Pa2Co6B6Pb2O23 (space group #15) / ML-r2SCAN+U / effective mass (holes) 10.1 m₀
Y2RhAl3 (space group #194) / ML-r2SCAN / formation energy from the elements -0.79 eV per atom